Machine-learning estimates, not calculations

Calculations on a SrPd2 (110)/TiW (110) [bcc (110)] stack with ML-r2SCAN+rVV10 yield a work of separation of 3.41 J/m². With ML-r2SCAN+rVV10, we obtain for a tetragonal HfO2 (100)/ScNbO4 (010) stack a work of separation of 1.65 J/m². With ML-r2SCAN+rVV10, we obtain for a TiC (100)/WB (112) stack a work of separation of 3.75 J/m². With ML-r2SCAN+rVV10, we obtain for a SrGa4 (112)/Na (100) stack a work of separation of 0.79 J/m². Calculations on a PtAl (100)/SiC (100) (F-43m) stack with ML-r2SCAN+rVV10 (remark: this method failed a lab check: work of separation) yield a work of separation of 3.8 J/m². Calculations on F-43m GaAs(111)B on Cmc21 Cs2S3(110) with ML-r2SCAN+rVV10 yield a work of separation of 0.6 J/m². With ML-r2SCAN+rVV10, we obtain for a Pt (100)/FeRh (100) stack a work of separation of 5.4 J/m². Calculations on a CuPd (110)/CeO2 (111) stack with ML-r2SCAN+rVV10 (remark: this method failed a lab check: a work of adhesion's change between two substrates) yield a work of separation of 1.41 J/m². With ML-r2SCAN+rVV10, we obtain for a SrNbO3 (100)/ZrSi2 (021) stack a work of separation of 2.09 J/m². With ML-r2SCAN+rVV10, we obtain for a Ru (10-10)/AgBr (100) stack (remark: this method failed a lab check: work of separation) a work of separation of 1.83 J/m². Calculations on a V (110)/MoN (10−10) stack with ML-r2SCAN+rVV10 (remark: this method has passed no lab check, and failed one on pairs that react) yield a work of separation of 5.14 J/m². With ML-r2SCAN+rVV10, we obtain for a Cd (10-10)/YGa2 (10-11) stack a work of separation of 1.77 J/m². Calculations on a CoSn (0001)/LaZn5 (11-21) stack with ML-r2SCAN+rVV10 yield a work of separation of 3.06 J/m². With ML-r2SCAN+rVV10, we obtain for a Pt3Ge2 (101)/LuRh2 (100) stack a work of separation of 3.45 J/m². Calculations on a HfSi2 (010)/Nb3Ge (100) stack with ML-r2SCAN+rVV10 yield a work of separation of 4.27 J/m². Calculations on a Pd (110)/Ru5Si3 (110) stack with ML-r2SCAN+rVV10 yield a work of separation of 4.61 J/m². With ML-r2SCAN+rVV10, we obtain for a Ni3S2 (01-12)/Al2TiO5 (010) stack (remark: this method failed a lab check: work of separation) a work of separation of 0.96 J/m². Calculations on a ScSi (001)/HoTl (110) stack with ML-r2SCAN+rVV10 yield a work of separation of 1.97 J/m². With ML-r2SCAN+rVV10, we obtain for a Pd (111)/MoSi2 (110) stack a work of separation of 4.25 J/m². Calculations on a Ba2ZrS4 (001)/Rb2CaH4 (001) stack with ML-r2SCAN+rVV10 yield a work of separation of 0.28 J/m². With ML-r2SCAN+rVV10, we obtain for a TaC (100)/LaCd (110) stack a work of separation of 1.86 J/m². Calculations on P6/mmm YCu5(10-10) on Pnma SrH2(100) with ML-r2SCAN+rVV10 (remark: this method failed a lab check: work of separation) yield a work of separation of 1.3 J/m². With ML-r2SCAN+rVV10, we obtain for a Bi2Ru2O7 (110)/AlInP2 (100) [zincblende (110)] stack (remark: this method failed a lab check: work of separation) a work of separation of 1.81 J/m². Calculations on a TaS2 (0001)/HfTe5 (010) stack with ML-r2SCAN+rVV10 yield a work of separation of 0.24 J/m².